Formula  Space group  Functional  Estimated band gap [eV]
Ca2Al4Sb3As  P4/nmm  ML-HSE06 hybrid DFT  0.00